Estimated by a model fitted to DFT

Q: What does ML-estimated DFT-r2SCAN give for the N–vacancy pair moving on the Te sublattice in zinc-blende CdTe (charge state -1)?
A: The migration barrier is 1.83 eV.

Q: What does ML-predicted DFT-HSE06 give for Be on Ga's site next to Si on Ga's site in InGaZnO4 (space group P2/m) (an ordered alloy)?
A: The Eb (p-type limit, EF = Ev, energy cost of separating the pair) is -0.03 eV.

Task: estimate the ML-DFT-HSE06 result for Y on Ga's site next to interstitial vanadium (V, which isn't a vacancy) in zinc-blende GaAs (space group F-43m).
Answer: Eb (n-type limit, EF = Ec, energy cost of separating the pair) 0.25 eV

Q: What does estimated DFT-r2SCAN give for Mn migration by the interstitial mechanism in SnO2 (space group P42/mnm) (rutile, charge 0)?
A: The migration barrier is 0.31 eV.

Task: estimate the ML-DFT-HSE06 result for Sb on Zn's site next to interstitial Na in wurtzite ZnO (space group P63mc) (remark: shallow levels aren't counted).
Answer: (2+/1+) CTL above the VBM 2.35 eV

Q: What does ML-estimated DFT-HSE06 give for Cu on Hf's site next to interstitial Cu in monoclinic HfO2 (space group P21/c)?
A: The Eb (neutral defects, energy cost of separating the pair) is 6.75 eV.

Task: estimate the ML-predicted DFT-HSE06 result for a Hf-for-C substitution complexed with a F interstitial (Hf_C–Fᵢ) in 4H-SiC (space group P6₃mc, hexagonal).
Answer: Eb (Hf_C•• + Fᵢ• -> (Hf_C–Fᵢ)•••, energy cost of separating the pair) 1.48 eV

Task: estimate the ML-DFT-HSE06 result for a Cl-for-O substitution complexed with a S-for-O substitution (ClO–SO) in theta-Al₂O₃ (space group C2/m, monoclinic).
Answer: Eb (n-type limit, EF = Ec, energy cost of separating the pair) 0.57 eV

Task: estimate the estimated DFT-HSE06 result for Fe on Si's site next to Sr on Si's site in beta-Si3N4 (space group P63/m).
Answer: Eb (Fe_Si′ + Sr_Si′′ -> (Fe_Si–Sr_Si)′′′, energy cost of separating the pair) -0.78 eV

Q: What does ML-DFT-HSE06 give for a Ta-for-In substitution complexed with a Na interstitial (Ta_In–Naᵢ) in CuAu-type InGaAs₂ (atomically ordered alloy) (remark: shallow levels aren't counted)?
A: The (3+/2+) CTL below the CBM is 0.59 eV.

Q: What does surrogate DFT-HSE06 give for Fe on Ga's site next to Sr on Ga's site in wurtzite GaN (space group P63mc) (remark: shallow levels aren't counted)?
A: The (1+/0) CTL above the VBM is 0.23 eV.

Q: What does ML-DFT-r2SCAN give for Hf interstitial migration in wurtzite AlN (charge state +2)?
A: The migration barrier is 1.92 eV.